Values estimated by a neural network for materials that may not exist (not first-principles results).

Calculations on Lu4SiTeSe2 (space group P2/m) with ML-r2SCAN+rVV10 yield a shear elastic modulus of 51 GPa.

Calculations on Gd6NbTeC3Cl6 (space group R-3m) with ML-r2SCAN+D4 yield a shear elastic modulus of 23.7 GPa.

With ML-DFT (r2SCAN), we obtain for LaRhPt3B (space group P6/mmm) a shear elastic modulus of 70 GPa.

With ML-DFT (r2SCAN), we obtain for Hf9In10Pd4Rh7 (space group R3m) a shear elastic modulus of 55 GPa.

With ML-DFT (r2SCAN), we obtain for Ti4AgB2 (space group Cmcm) a shear elastic modulus of 88 GPa.

With ML-DFT (r2SCAN), we obtain for Ti6MnGa6PdRh4 (space group P4/nmm) a shear elastic modulus of 72 GPa.

Calculations on Sr2Pd3Ga2 (space group C2/m) with ML-DFT (r2SCAN) yield a shear elastic modulus of 24.1 GPa.

With ML-DFT (r2SCAN), we obtain for YCuAsO (space group P4/nmm) a shear elastic modulus of 35.3 GPa.